These notes report only estimates from a machine-learned model of what the named methods would give, not calculations or measurements. Some random noise has been added.

The ML-predicted r2SCAN functional places the dopant segregation energy (positive if the dopant prefers the semiconductor interior to every interface site) for an extra Mo atom between lattice sites at an interface site in the Zr3In (relaxed from COD 1539279)/Si(001) stack (remark: an idealized interface) at -2.6 eV.
In the case of the P-on-Si substitution in the interfacial region of GdSi/SiGe(110) (remark: an idealized interface), the interface segregation energy (lowest-energy interface site minus semiconductor bulk site) from ML-predicted r2SCAN is about -1.4 eV.
The ML-predicted r2SCAN result for the interface segregation energy of S substituting for Si at the amorphous La0.9Ga0.1O1.5/SiGe(001) interface (remark: an idealized interface; a learned potential made the glass) is about -1.53 eV.
Using ML-predicted HSE06, we find that the sequential binding energy (energy with which the preformed neutral cluster holds one further neutral interstitial) for an extra Pd atom between lattice sites held at the As2V complex in Ge (Fd-3m) is about 2.7 eV.
The ML-predicted HSE06 functional places the attachment energy (one extra neutral interstitial joining a neutral cluster, positive if bound) for the complex formed when one Ni atom in an interstitial position joins a vacancy with three Al on neighbouring lattice sites in silicon at 2.1 eV.
At the ML-predicted r2SCAN+rVV10 level, the impurity-modified work of separation for LiF(001) (rock salt structure) coated with Co(0001), with Cl impurities at 9.5e14 cm⁻² at the boundary (remark: this method failed a lab check: a work of adhesion's change between two substrates) is 0.5 J/m².
Note that the ML-predicted r2SCAN bulk-to-interface segregation energy for the Pd2Ge/Si(111) heterointerface hosting B at an interstitial site (remark: an idealized interface) is -2.28 eV.
With the ML-predicted r2SCAN functional, the interface segregation energy (referenced to the dopant inside the semiconductor, negative if the best interface site attracts it) for one As atom in place of a host Ge atom at the plane of contact between V3Si and Ge(110) (remark: an idealized interface) works out to about -1.5 eV.
